README: all listed values are machine-learned estimates of what the stated method would give and should not be cited as calculations or measurements. Some random noise has been added.

For a vacancy whose nearest neighbours include one As and three Zn in diamond-cubic germanium (remark: all defects neutral), estimated HSE06 gives the cumulative binding energy as about 4.28 eV.
Estimated HSE06 binding energy of the complex for neutral pair from neutral constituents (positive if bound) for the Na–Hf complex (Na<sub>i</sub>–Hf<sub>Si</sub>) in diamond cubic silicon (Fd-3m): 1.0 eV.
Our estimated HSE06 estimate of the complex binding energy (energy released on pairing) for neutral pair from neutral constituents for Be on Ge's site next to Re on Ge's site in diamond-cubic Ge (Fd-3m) is 0.2 eV.
Within estimated HSE06, the E_bind (neutral pair from neutral constituents, positive = bound) for a Si–Ba defect pair (Si(Ge)–Ba(Ge)) in α-Ge comes to 0.06 eV.
